Rough figures, taken from calculations and perturbed at random.

The energy at the top of the highest solute-atom jump that approximate r2SCAN assigns to the F–vacancy pair moving on the O sublattice in rutile GeO₂ (1+ charge state) is 3.5 eV.
In approximate HSE06 + SOC, the segregation energy relative to the bulk associated with the Se dopant occupying Si site 1 in the amorphous Ti₀.₅₀Si₀.₅₀ contact film on Si (wide sample 1, neighboring atoms: 4 Ti and 3 Si) is about -1.62 eV.
For the (Fᵢ–C_O) defect complex in quartz (SiO₂) (P3₂21) (remark: C_O–F_i(-3) can rearrange into a lower defect; C_O–F_i(-3) may not be converged; C_O–F_i can rearrange into a lower defect), the metastable triple acceptor level (2-/3-) above Ev at the approximate r2SCAN level of theory is about 4.79 eV.
Property: transition level (2-/4-) above Ev; system: the (C_O–C_O) defect complex in low quartz (SiO₂) (remark: C_O–C_O(-2) has rearranged away from the named sites; C_O–C_O(-4) may not be converged); approximate r2SCAN value: 7.2 eV.
Modelling B substituting for Al or Ga at the Al₀.₂₅Ga₀.₇₅N/GaN(0001) interface (2.85×10¹⁴ per cm²) with approximate r2SCAN, one finds that the change in band lineup (Al₀.₂₅Ga₀.₇₅N minus GaN) is about 0.0 eV.
The approximate r2SCAN E_seg (relative to bulk GaAs) for Cu_i at the Al₀.₂₅Ga₀.₇₅As/GaAs(001) heterointerface (0.78×10¹⁴ per cm²) is about -0.08 eV.
Evaluating the Eb (solute–vacancy, positive = attractive) for the Re–vacancy pair moving on the Ta sublattice in bcc Ta with approximate r2SCAN gives 0.24 eV.
The short answer is that the approximate r2SCAN double donor level (2+/+) above Ev for the (Te_Si–Te_Si) defect complex in diamond cubic Si is 0.2 eV.
Q: What is the approximate HSE06 energy change on moving from the main interface site to an interstitial site in the interior of In₀.₅Al₀.₅As for F_i at the In₀.₅Al₀.₅As/In₀.₅Ga₀.₅As(001) heterointerface (1.44×10¹⁴ per cm²)? A: 0.05 eV.
In this work, the conduction-band offset (ZnSb minus PbTiO₃) for the orthorhombic ZnSb(100)/tetragonal PbTiO₃(100) heterojunction at the approximate r2SCAN+rVV10 with HSE06 band edges level is -1.42 eV.
For Pt migration by the interstitial mechanism in GaN (P63mc, wurtzite, charge 0), the activation barrier for 3D migration (upper bound) at the approximate r2SCAN level of theory is about 2.0 eV.
